Machine-learning estimates, not calculations

* AlAs, interstitial Zr [0], zinc-blende: ML-predicted r2SCAN long-range migration barrier 1.82 eV
* zinc-blende GaSb, Pd interstitial carrying total charge +2: estimated r2SCAN rate-limiting migration barrier 0.7 eV